These calculated values have been blurred a little, so none is exact

When interstitial N and an extra N atom between lattice sites on neighbouring sites in diamond cubic Si is calculated with approximate HSE06, the pair binding energy (N_i(0) + N_i(0) → N_i–N_i(0)) is 4.13 eV.
We ran approximate HSE06 on Cl on O's site next to Sr on Zr's site in monoclinic ZrO2 (remark: Cl_O–Sr_Zr(+1) has rearranged away from the named sites; the host may rearrange around Cl_O–Sr_Zr(+1); the host may rearrange around Sr_Zr(0)) and found that its binding energy (positive if they attract) (Cl_O(+1) + Sr_Zr(0) → Cl_O–Sr_Zr(+1)) is 0.87 eV.
We ran approximate HSE06 on a nearest-neighbor pair of the O vacancy and a Si_Hf substitution in Hf0.5Zr0.5O2 in hafnia's polar orthorhombic form, with Hf and Zr in alternate (001) planes and found that its energy released by the reaction Si_Hf(0) + v_O(+2) → Si_Hf–v_O(+2) is 1.44 eV.
We ran approximate HSE06 on a complex of Al substituting for Si and P replacing a Si atom in 4H-SiC and found that its E_B (neutral) is 3.42 eV.
We ran approximate HSE06 on the La_Hf-La_Hf pair in monoclinic HfO2 (remark: the host may rearrange around La_Hf–La_Hf(0)) and found that its E_B (neutral) is 0.7 eV.
We ran approximate HSE06 on Si on N's site next to Ti on Si's site in β-Si3N4 (P63/m) (remark: some electrons of Si_N–Ti_Si(-4) may be the host's own; Si_N–Ti_Si(-4) may not be converged) and found that its stabilization energy of the pair in Si_N(-1) + Ti_Si(-2) + e⁻ → Si_N–Ti_Si(-4) is 0.14 eV.
We ran approximate HSE06 on a Ca_Al substitution next to a Hf_Al substitution in corundum (Al2O3) and found that its binding energy (positive if they attract) (between neutral defects) is 6.23 eV.
We ran approximate HSE06 on a single Hf atom replacing Si as a nearest neighbour of Zr on the Si sublattice in α-quartz SiO2 and found that its stabilization energy of the pair in Hf_Si(0) + Zr_Si(-1) → Hf_Si–Zr_Si(-1) is 0.43 eV.